Estimated by a model fitted to DFT

Crystal; Method; Remark; Work of separation [J/m²]
Pt2Ge(10-11) on top of NaH(100); ML-r²SCAN+rVV10; this method failed a lab check: work of separation; 1.61